Estimated by a model fitted to DFT

Q: What does ML-r2SCAN give for Co diffusing interstitially in 4H-SiC (charge state +1)?
A: The migration barrier is 2.19 eV.

Q: What does ML-estimated HSE06 give for W migration by the interstitial mechanism in YOF [R-3m] (rhombohedral, charge +2)?
A: The migration barrier is 1.8 eV.

Q: What does estimated r2SCAN give for V_Si-mediated W_Si diffusion in Si (charge state +2)?
A: The migration barrier is 1.99 eV.

Task: estimate the ML-predicted r2SCAN result for V_Zn-mediated Ta_Zn diffusion in ZnSe (charge state -1).
Answer: migration barrier 1.68 eV

Q: What does ML-r2SCAN give for vanadium diffusing interstitially in polar orthorhombic HfO₂ (charge state +3)?
A: The migration barrier is 2.56 eV.

Task: estimate the estimated HSE06 result for Pd diffusing interstitially in zinc blende ZnS (charge state 0).
Answer: migration barrier 0.56 eV

Task: estimate the surrogate HSE06 result for W diffusing interstitially in orthorhombic YF₃ (charge state +3).
Answer: migration barrier 2.19 eV

Task: estimate the surrogate r2SCAN result for V_Al-mediated Nb_Al diffusion in θ-Al₂O₃ (charge state -1).
Answer: migration barrier 2.86 eV

Q: What does estimated r2SCAN give for V_Ga-mediated W_Ga diffusion in GaSb (charge state -1)?
A: The migration barrier is 1.89 eV.

Task: estimate the estimated HSE06 result for Fe diffusing interstitially in rutile GeO₂ (charge state +1).
Answer: migration barrier 0.36 eV

Task: estimate the ML-predicted r2SCAN result for V_Ta-mediated Cl_Ta diffusion in rock salt TaC.
Answer: migration barrier 4.45 eV

Task: estimate the surrogate r2SCAN result for Zr diffusing interstitially in AlAs (charge state +2).
Answer: migration barrier 1.8 eV

Q: What does surrogate r2SCAN give for Ta diffusing interstitially in zircon-type HfSiO₄ (charge state +3)?
A: The migration barrier is 0.6 eV.

Task: estimate the surrogate r2SCAN result for Te migration by the vacancy mechanism in GaN [P63mc] (wurtzite, on N's site, paired with a vacancy of N, charge +2).
Answer: migration barrier 4.38 eV

Q: What does ML-HSE06 give for Si diffusing interstitially in monoclinic ZrO₂ (charge state 0)?
A: The migration barrier is 2.23 eV.

Q: What does estimated r2SCAN give for He diffusing interstitially in ZnTe (charge state 0)?
A: The migration barrier is 0.67 eV.